Predictions of a model fitted to DFT.

compound; symmetry; case; functional; result
BeSrS2; I-42d, No. 122; -; ML-r2SCAN; mean lattice thermal conductivity with one isotope of each element at 300 K by the Boltzmann equation in r2SCAN 2.76 W/(m K)
Gd8CaBa3Po4S12; R-3m, No. 166; evaluated at temperature T = 300 K; ML-r2SCAN+rVV10; isotopically pure lattice thermal conductivity 2.66 W/(m K)
Cs2NpZnO5; Pccn; at 300 K; ML-r2SCAN; isotopically pure lattice thermal conductivity 1.86 W/(m K)
Ru2NaRb3F12; P42/mnm, No. 136; evaluated at temperature T = 300 K; ML-r2SCAN; isotopically pure lattice thermal conductivity 0.73 W/(m K)